A fitted model's guesses for known or invented materials

With ML-r2SCAN+rVV10 with HSE06 band edges, we obtain for a Sn-on-Bi substitution (Sn_Bi) in antiperovskite Sr3BiN (remark: further charges may be stable) a (+/0) donor level above the valence band of 0.0 eV.
With ML-r2SCAN meta-GGA, we obtain for crystalline V3ZrN4 on amorphous Al2O3 with 7 O/nm² between them (remark: a learned potential made the glass; this method failed a lab check) a Φm,eff of 5.5 eV.
With ML-r2SCAN+rVV10 with HSE06 band edges, we obtain for Ti(0001) on Hf-ended SrHfO3(101) (orthorhombic perovskite structure) an electron Schottky barrier of 1.5 eV.
With ML-r2SCAN with HSE06's shift, we obtain for Ge0.31P0.32Se0.37 glass (remark: a learned potential made the glass; this method failed a lab check) a predicted band gap energy by the Tauc method of 1.0 eV.
With ML-r2SCAN+rVV10, we obtain for the RuAl(110)/SrS2(001) interface, lattice match 2 (remark: this method failed a lab check) a separation work of 2.6 J/m².
With ML-r2SCAN+rVV10, we obtain for the TiS3(001)/Ho(10-11) interface (remark: this method failed a lab check) a separation work of 3.7 J/m².
Calculations on the Ta2Re2OsIn(10-12) surface (P-3m1, No. 164) with ML-r2SCAN meta-GGA yield a surface energy σ of 2.5 J/m².
Calculations on Tl4BaSe7 (Pmn21, No. 31) (temperature: 300 K) with ML-r2SCAN+rVV10 yield a kL (no isotope scattering) of 0.28 W/m-K.
Calculations on Mn2HfF8 (C2/m, No. 12) with ML-r2SCAN meta-GGA yield a B0 of 67 GPa.
With ML-r2SCAN with HSE06 band edges, we obtain for VSn2 deposited on 4H-SiC(0001) (remark: this method failed a lab check) an electron Schottky barrier of 1.0 eV.
With ML-r2SCAN meta-GGA, we obtain for Zn2TeMoO7 (Pm) a lattice contribution to the thermal conductivity at 300 K (directional average, single isotope per element, r2SCAN + BTE) of 1.4 W/m-K.
With ML-r2SCAN+rVV10, we obtain for Ag2GeTe3 (Cc, No. 9) a B0 of 43 GPa.